| crystal | symmetry | method | transverse speed of sound [km/s] |
|---|---|---|---|
| Y16Al3Ga9Si4 | Pmm2 | ML-r2SCAN | 3.13 |
| Zr2Ta12Fe2Ge3N3 | #12 | ML-r2SCAN | 2.89 |
| Y2Ga3RuIn4 | #115 | ML-r2SCAN | 1.76 |
| LaInGa6N | #164 | ML-r2SCAN | 2.20 |
| KMo3N4 | P-3m1 | ML-r2SCAN | 4.19 |
| BaSr3Co4O12 | #1 | ML-r2SCAN+U | 2.77 |
| SnSc2Te4 | #166 | ML-r2SCAN+rVV10 | 1.87 |
| La2YRh4Al3 | #115 | ML-r2SCAN | 1.90 |
| Sr2Nb8AgIrC7 | P4/mmm | ML-r2SCAN | 3.27 |
| Y4MgCo | #216 | ML-r2SCAN | 2.14 |
| K4Ce2FeCl11 | P21/c | ML-r2SCAN+U+rVV10 | 1.93 |
| PdSbTe4 | #10 | ML-r2SCAN+rVV10 | 1.52 |